Estimates for ideal, clean interfaces

Calculations on SrTl(110) (Pm-3m) on a Mg3BN3(10-10) (P63/mmc) substrate with ML-estimated r²SCAN+rVV10 (remark: this method failed a lab check: work of separation) yield a work of separation of 1.14 J/m².
With ML-estimated r²SCAN+rVV10, we obtain for Pt(111) (Fm-3m) on a MgO2H2(0001) (P-3m1) substrate (remark: this method failed a lab check: work of separation) a work of separation of 0.53 J/m².
With ML-estimated r²SCAN+rVV10, we obtain for NdCd(111) (Pm-3m) on a Be(10-11) (P63/mmc) substrate a work of separation of 2.2 J/m².
With ML-estimated r²SCAN+rVV10, we obtain for Pnnm CaCl2(100) on P63/mmc SrAgP(10-10) a work of separation of 0.29 J/m².
With ML-estimated r²SCAN+rVV10, we obtain for Pb(111) (Fm-3m) on a NaScO2(0001) (R-3m) substrate (remark: this method failed a lab check: work of separation) a work of separation of 0.51 J/m².
With ML-estimated r²SCAN+rVV10, we obtain for Zr2Si(211) (I4/mcm) on a PbF2(111) (Fm-3m) substrate (remark: this method failed a lab check: work of separation) a work of separation of 2.03 J/m².
With ML-estimated r²SCAN+rVV10, we obtain for Ni2B(101) (I4/mcm) on an YSi2(10-10) (P6/mmm) substrate a work of separation of 4.18 J/m².
Calculations on I4/mmm SrGa4(112) on Fdd2 Ba3P4(100) with ML-estimated r²SCAN+rVV10 (remark: this method failed a lab check: work of separation) yield a work of separation of 0.99 J/m².
With ML-estimated r²SCAN+rVV10, we obtain for Cmc21 Sr2Nb2O7(010) on Cmc21 SrBi2Ta2O9(100) a work of separation of 0.82 J/m².
With ML-estimated r²SCAN+rVV10, we obtain for PbS(100) (Fm-3m) on a GaO2H(100) (Pnma) substrate a work of separation of 0.33 J/m².
Calculations on ZrSi2(001) (Cmcm) on a Ta(100) (Im-3m) substrate with ML-estimated r²SCAN+rVV10 yield a work of separation of 3.95 J/m².
Calculations on NbP(103) (I41md) on an Ir3Si4(100) (Pnma) substrate with ML-estimated r²SCAN+rVV10 yield a work of separation of 2.5 J/m².